Machine-learning estimates, not calculations

{"compound": "4H-SiC", "space_group": "P63mc", "system": "complex of potassium in place of one silicon atom and substitutional phosphorus on the silicon sublattice", "method": "ML-estimated HSE06", "remark": "shallow levels aren't counted", "position of the 0/-1 level above the VBM [eV]": 1.43}
{"compound": "orthorhombic Si2N2O", "system": "Nb on the Si sublattice immediately neighbouring a single Mg atom replacing Si", "method": "ML-predicted HSE06", "binding energy (attraction positive) for Mg_Si(-2) + Nb_Si(-1) → Mg_Si–Nb_Si(-3) [eV]": -1.11}
{"compound": "α-quartz SiO2", "space_group": "P3221", "system": "Ca at a Si site next to Se on the O site", "method": "estimated HSE06", "complex binding energy for total charge -1 [eV]": 2.37}
{"compound": "hexagonal La2O3", "space_group": "P-3m1", "system": "Ga_O-Zr_La complex", "method": "surrogate HSE06", "remark": "shallow levels aren't counted", "location of ε(+2/+1) above the valence band edge [eV]": 2.93}